Learned estimates of DFT results for real and hypothetical materials (not first-principles results).

Crystal, Space group, Case, Theory, Surface energy [J/m²]
Zr2Ge3, Pmma, (112) surface, ML-DFT-r2SCAN, 1.33